compound	space group	functional	formation energy [eV atom⁻¹]
CsGa3As2S2	Pmc21	ML-hybrid DFT (HSE06)	-0.75
BaInBi	Cmcm	ML-r2SCAN+rVV10	-0.80
Cu3AgP8	P21/c	ML-DFT (r2SCAN)	-0.11
Co2GaGe2	No. 15	ML-DFT (r2SCAN)	-0.02